Machine-learning estimates, not calculations

zircon (ZrSiO$_4$), Mg–vacancy complex (Mg$_\text{Zr}$–Va$_\text{O}$) by ML-estimated HSE => binding energy (positive if they attract) (between neutral defects) 6.67 eV